Machine-learning estimates, not calculations

Within estimated HSE, the P$_{O}$–I$_{O}$ center in α-Al$_{2}$O$_{3}$ is found to have a binding energy (positive if they attract) (I_O(+1) + P_O(+1) → I_O–P_O(+2)) of 0.91 eV.
Y on Hf's site next to interstitial Cu in HfO2 (Pca21) was studied in surrogate HSE, where its binding energy (positive if they attract) (Fermi level at the host's own trapped hole's level) equals 0.17 eV.